Formula  Theory  Valence offset (film less substrate) [eV]
Pnma Mg₂SiO₄(100)/Pnma YScO₃(100) heterojunction  ML-r2SCAN+rVV10 with HSE06 band edges  -0.75